However they are worded, all statements below give machine-learned estimates of the named method's results, not calculations or measurements. Some random noise has been added.

Next is an overlayer of Cu(111) on Ta-terminated Ta2N(0001) with 1.1e15 atoms/cm² of oxygen at the buried interface (remark: this method has passed no lab check, and failed one on pairs that react), where ML-predicted r2SCAN+rVV10 puts the interfacial work of separation (both surfaces relaxed, impurity retained by the one that binds it more strongly) at about 0.72 J m⁻².
For the Al(111)/Zr-terminated ZrB2(0001) junction incorporating hydrogen at a dose of 3.3e14 cm^-2 (remark: this method has passed no lab check, and failed one on pairs that react), the ML-predicted r2SCAN+rVV10 impurity-modified work of separation is about 2.8 J m⁻².
Estimated complex binding energy (neutral defects, energy cost of separating the pair) for In on Si's site next to interstitial N in diamond cubic Si (Fd-3m) (ML-predicted HSE): 1.1 eV.
Estimated interfacial work of separation (both surfaces relaxed, impurity retained by the one that binds it more strongly) for a layer of Ir(111) on a substrate of MgWO4(010) with 2.9 atoms of sulfur per square nanometre sandwiched between them (remark: not checked against measurements) (ML-predicted r²SCAN): 0.0 J m⁻².
For the interfacial dopant segregation energy for arsenic substituting for Si at the SiGe(001) face beneath a layer of Al (remark: an idealized interface), the ML-predicted r²SCAN value is -0.83 eV.
We consider an interface holding fluorine at a dose of 6.2e14 cm^-2 between Cr(110) and C-terminated WC(0001) (remark: this method has passed no lab check, and failed one on pairs that react), for which the ML-predicted r2SCAN+rVV10 relaxed work of adhesion is 3.7 J m⁻².
This section concerns the O–Ag complex (Oᵢ–Agᵢ) in TeZn, whose binding energy (positive if they attract) (between neutral defects) in ML-predicted HSE is 1.72 eV.
In the case of substitutional beryllium sitting between the Y2Au (relaxed from COD 2018284) film and the Si(001) surface (remark: an idealized interface), the best-site segregation energy from ML-predicted r²SCAN is -2.14 eV.
What does ML-predicted HSE give for the pairing energy for neutral defects (isolated defects minus complex) of a pair made of a C-for-Ge substitution and a Co interstitial defect in zinc-blende GeSi (alloy with ordered site occupancy)? 0.2 eV.
In this work, the association energy for neutral defects (energy released on pairing) for a pair made of C in an interstitial position and a substitutional vanadium impurity at the Si site in zinc-blende Si0.5Ge0.5 (ordered alloy structure) at the ML-predicted HSE level is 2.61 eV.
The ML-predicted HSE number for the Eb (energy released on pairing) for neutral pair from neutral constituents of the Mo interstitial adjacent to La on a lattice site in Ge is about 2.09 eV.
Method: ML-predicted HSE; property: binding energy (positive if they attract) (between neutral defects); structure: a S substitutional on O complexed with a C substitutional on O in magnesium oxide (No. 225); value: about 0.36 eV.
The ML-predicted r²SCAN number for the interface segregation energy of one nitrogen atom in an interstitial position at the plane of contact between Lu5Si3 and Ge(001) (remark: an idealized interface) is -3.2 eV.
Checked the ML-predicted HSE interstitial binding energy (relative to the existing neutral cluster and a distant neutral interstitial, positive if bound) for the complex formed when one niobium atom in an interstitial position joins a vacancy with one B on neighbouring lattice sites in diamond cubic elemental silicon (#227) and got about 3.79 eV.
In this work, the segregation energy per atom (most stable interface position minus a position inside the semiconductor) for zinc on the Si sublattice at the interface of PtSi on SiGe(110) (remark: an idealized interface) at the ML-predicted r²SCAN level is -0.7 eV.
We report the ML-predicted r²SCAN segregation energy per atom (most stable interface position minus a position inside the semiconductor) for selenium on the Ge sublattice at the interface of Hf2Ga3 (relaxed from COD 1522706) on Ge(111) (remark: an idealized interface) as -2.79 eV.
The ML-predicted r²SCAN number for the solute segregation energy (energy with the dopant at its preferred interface site less that with it in the semiconductor) of the ScRh3/Si(001) heterointerface hosting chromium at an interstitial site (remark: an idealized interface) is about -1.12 eV.
